Estimates, from a fitted model

# ML-estimated heat of formation [eV per atom]; ML-estimated atomic volume [Å³]; ML-estimated bulk modulus K [GPa]
LiGaH$_{2}$CO$_{5}$ = -1.75, 9.6, 46.1
Co2 Si1 Zr1 = -0.67, 13.2, 186
LiMnF3 = -3.05, 11.2, 74
Li3WN3 = -0.76, 11.5, 63
TaS$_{5}$ (tantalum sulfide) = -0.60, 22, 23.0
Pd0.198Hf0.792Te0.21Bi0.8 = -0.52, 26, 73
Cs4Cd3I10 = -1.24, 44, 12.0
Cl6 Ge1 Hg1 = -0.93, 28, 13.4